# ML estimates for possibly hypothetical materials

With ML-r2SCAN+rVV10, we obtain for Zr₀.₇₇Zn₀.₁₇Nb₀.₀₆O₁.₈₆ glass (remark: a learned potential made the glass) an E_form of -3.36 eV per atom.